Machine-learning estimates, not calculations

compound, functional, remark, W_sep [J m-2]
Pd(111) on VSi2(11−21) (C40 structure), surrogate r2SCAN+rVV10, "this method has passed no lab check, and failed one on pairs that react", 4.37
R-3 Pd20Te7 (11-20) with a P6_3/mmc Be (0001) overlayer, surrogate r2SCAN+rVV10, -, 2.7
F-43m BAs (110) with a Fm-3m Ca (111) overlayer, surrogate r2SCAN+rVV10, this method failed a lab check: work of separation, 1.92
P6_3/mmc Pr (0001) with a P6_3/mmc Ti3Al (0001) overlayer, surrogate r2SCAN+rVV10, -, 2.63
Pnnm RuAs2 (010) with a Fm-3m Pb (111) overlayer, surrogate r2SCAN+rVV10, this method failed a lab check: work of separation, 1.25
Cmcm TaB (010) with a Cmcm CaTi2O4 (001) overlayer, surrogate r2SCAN+rVV10, -, 3.19
Pm-3m SrMg(100) on P42/mnm MnO2(100), surrogate r2SCAN+rVV10, this method failed a lab check: work of separation, 3.37
I4/mcm CuAl2(110) on Pm-3m TiIr3(111), surrogate r2SCAN+rVV10, -, 4.79
Pm-3m CoAl (110) with an I4_1md NbAs (001) overlayer, surrogate r2SCAN+rVV10, -, 4.45
P6_3/mcm Y5Si3 (10-10) with a P-6m2 LiPd (10-10) overlayer, surrogate r2SCAN+rVV10, -, 3.04
Amm2 BaTiO3 (100) with a C2 Ni5Ge3 (100) overlayer, surrogate r2SCAN+rVV10, this method failed a lab check: work of separation, 1.54
I4/mmm TiAl3(101) on Pm-3n Mo3Ge(110), surrogate r2SCAN+rVV10, -, 4.66
Ce (111) on a TaN-ended tungsten carbide-structured TaN (10−11) substrate, surrogate r2SCAN+rVV10, "this method has passed no lab check, and failed one on pairs that react", 3.5
Fm-3m Rb2S (111) with a Fd-3m ScNi2 (110) overlayer, surrogate r2SCAN+rVV10, this method failed a lab check: work of separation, 0.82
Pnma YScO3 (100) with a Fm-3m KCl (110) overlayer, surrogate r2SCAN+rVV10, -, 0.65
AgMg(110) on BN(110) (zinc blende structure), surrogate r2SCAN+rVV10, this method failed its lab check, 0.99
I4/mmm Pt2Si(101) on Fm-3m Co2FeAl(111), surrogate r2SCAN+rVV10, -, 4.21
P-3m1 ZrSe2 (0001) with a Pna2_1 ZnGeN2 (100) overlayer, surrogate r2SCAN+rVV10, -, 0.48
Cmcm V2B3 (111) with a Pm-3m RuAl (100) overlayer, surrogate r2SCAN+rVV10, -, 5.42
Fd-3m LuRh2 (100) with a C2/c Cu6Sn5 (001) overlayer, surrogate r2SCAN+rVV10, -, 3.39
Pnma SrCaGe (001) with a F-43m InP (111)B overlayer, surrogate r2SCAN+rVV10, -, 1.58
R-3m BaTiF6 (01-12) with a Pm-3m ScAl3 (110) overlayer, surrogate r2SCAN+rVV10, this method failed a lab check: work of separation, 0.94
R-3m RbNdS2 (10-11) with a Pnma NiSi (001) overlayer, surrogate r2SCAN+rVV10, this method failed a lab check: work of separation, 0.85
R-3c Zr3O(0001) on Fd-3m YPt2(111), surrogate r2SCAN+rVV10, -, 4.66
P2_1/m Ir4Si5 (100) with an Imm2 Cu2GeTe3 (101) overlayer, surrogate r2SCAN+rVV10, -, 1.66
P6_3/mmc Ti3AlC2 (0001) with a C2/m TaAs2 (20-1) overlayer, surrogate r2SCAN+rVV10, -, 4
CuPd (110) on a Ta-ended Ta2AlC (0001) substrate, surrogate r2SCAN+rVV10, "this method has passed no lab check, and failed one on pairs that react", 4.82
Fm-3m ThN(100) on Pnma Sr2Si(001), surrogate r2SCAN+rVV10, this method failed a lab check: work of separation, 0.85
Im-3m Ta(110) on R-3m NaTlO2(10-14), surrogate r2SCAN+rVV10, this method failed a lab check: work of separation, 4.43
Rh (111) on a corundum-structured Al2O3 (11−20) substrate, surrogate r2SCAN+rVV10, this method failed a lab check: a work of adhesion's change between two substrates, 1.68
Ir (001) on a LaInO3 (100) substrate, surrogate r2SCAN+rVV10, this method failed a lab check: a work of adhesion's change between two substrates, 2.42
Pt (001) on a N-ended tungsten carbide-structured TaN (10−12) substrate, surrogate r2SCAN+rVV10, "this method has passed no lab check, and failed one on pairs that react", 2.64